Estimates from a network trained on simulations for possibly hypothetical materials:

ML-revTPSS predicts that Pt3Co6Fe6VNb2 (R3m, No. 160) has a predicted VBM–CBM gap of 0.0 eV. ML-DFT-HSE06 predicts that Ca3Si2As4 (P21/c, No. 14) has a high-frequency dielectric constant ε∞ of 9. ML-DFT-r2SCAN gives a-Mg-Al-Si-O (cation ratio Mg:Al:Si = 53:38:9) (remark: a learned potential made the glass) an E_form of -3.0 eV/atom. ML-r2SCAN+rVV10 predicts that TlTaCs4Te4S2 (P-1, No. 2) (at 300 K) has an isotopically pure lattice thermal conductivity of 0.24 W m-1 K-1. ML-r2SCAN+U gives CrNi14YO16 (Pmmm, No. 47) an effective mass of a hole (m*h) of 4 m₀. ML-DFT-r2SCAN predicts that a neutral vacancy on the tin sublattice in BeSn12N7 (R-3, No. 148) (Sn-rich) has a ΔEf of 0.7 eV. ML-r2SCAN+rVV10 with HSE06 band edges gives Cmc21 Bi2GeO5(110) on P63/mmc InSe(0001) a valence band offset of the film with respect to the substrate of -0.4 eV. ML-DFT-HSE06 predicts that SnCuTe2 (P21/c) has a predicted VBM–CBM gap of 0.1 eV. ML-DFT-r2SCAN predicts that Pt4DyAs3 (P4/mmm, No. 123) has a K0 of 145 GPa. ML-r2SCAN with hybrid band edges gives an amorphous B0.6Ti0.4O1.7 gate dielectric on GaN (remark: a learned potential made the glass; this method failed a lab check) a conduction band discontinuity (insulator relative to the semiconductor) of 1.6 eV. ML-DFT-r2SCAN gives Sc2PtPdP2 (P-6m2) a K0 of 140 GPa. ML-DFT-HSE06 predicts that the (100) face of TaZr6LaBa8O24 (Pm-3m, No. 221) (from the bulk band edges) has an E_vac − E_VBM of 5.4 eV. ML-DFT-r2SCAN predicts that amorphous Ta-doped SrO (5 cation % Ta) (remark: a learned potential made the glass) has a static relative permittivity of 14. ML-G0W0 with spin-orbit coupling gives Ca2OBr2 (Ibam, No. 72) a predicted VBM–CBM gap of 6.1 eV. ML-r2SCAN+rVV10 predicts that a neutral Ge vacancy in PbGeTe2 (R3m) (Ge-rich) has a ΔEf of 0.2 eV. ML-DFT-r2SCAN predicts that GaMnW6 (I4/mmm, No. 139) has a predicted VBM–CBM gap of 0.0 eV.